Estimates from a network trained on simulations for materials that may not exist (not calculations).

According to ML-r2SCAN meta-GGA, Al7GaFe32N40 [P63mc] has a modulus of rigidity of 83 GPa.
According to an ML model of a dielectric-dependent hybrid+SOC, a β-Ga1.75In0.25O3/β-Al0.75In0.5Ga0.75O3 heterostructure grown on β-Al0.5In0.25Ga1.25O3(−201) (remark: this method failed a lab check) has a hole barrier from β-In0.25Ga1.75O3 into β-Al0.75In0.5Ga0.75O3 of -0.15 eV.